Properties predicted by machine learning for materials that may not exist (not simulated directly).

With ML-r²SCAN shifted to the HSE06 gap, we obtain for CaCsInF6 [P42nm] a Δn at 589 nm of 0.010. With ML-r²SCAN shifted to the HSE06 gap, we obtain for AgThNTe [P4/nmm] a Δn at 589 nm of 0.10. With ML-r²SCAN shifted to the HSE06 gap, we obtain for Sr<sub>2</sub>La<sub>2</sub>Cl<sub>5</sub>F<sub>5</sub> [P1] a Δn at 589 nm of 0.03. Calculations on Cs<sub>6</sub>InSb<sub>3</sub> [P2<sub>1</sub>/m] with ML-r²SCAN+rVV10 shifted to the HSE06 gap yield a Δn at 589 nm of 0.8. Calculations on MnSn<sub>4</sub>Se<sub>5</sub> [I4] with ML-r²SCAN+rVV10 shifted to the HSE06 gap yield a Δn at 589 nm of 0.6. With ML-r²SCAN+U shifted to the HSE06 gap, we obtain for Be<sub>2</sub>Ni<sub>3</sub>O<sub>8</sub> [P6<sub>3</sub>mc] a Δn at 589 nm of 0.4. With ML-r²SCAN+rVV10 shifted to the HSE06 gap, we obtain for Na<sub>5</sub>Tl<sub>5</sub>Br<sub>3</sub>Cl<sub>5</sub>F<sub>2</sub> [Pmmm] a Δn at 589 nm of 0.06. With ML-r²SCAN+rVV10 shifted to the HSE06 gap, we obtain for Cs<sub>14</sub>Rb<sub>2</sub>Li<sub>7</sub>Pb<sub>8</sub>Br<sub>39</sub> [P-1] a Δn at 589 nm of 0.021. With ML-r²SCAN+rVV10 shifted to the HSE06 gap, we obtain for Cs<sub>2</sub>Al<sub>4</sub>InSiTe<sub>10</sub> [C2] a Δn at 589 nm of 0.20. With ML-r²SCAN shifted to the HSE06 gap + SOC, we obtain for K2CeUP4 [R3] a Δn at 589 nm of 0.8. With ML-r²SCAN+rVV10 shifted to the HSE06 gap, we obtain for CaPb<sub>2</sub>Se<sub>2</sub>Br<sub>2</sub> [C2/m] a Δn at 589 nm of 0.3. With ML-r²SCAN shifted to the HSE06 gap, we obtain for SrPdO<sub>3</sub> [P6<sub>3</sub>cm] a Δn at 589 nm of 0.4.